Surrogate-model predictions

ML-estimated r2SCAN+rVV10 gives an orthorhombic Co₂Si(100)/trigonal SrMg₂N₂(10-11) junction (remark: this method failed a lab check: work of separation) a W_sep of 2.44 J m-2.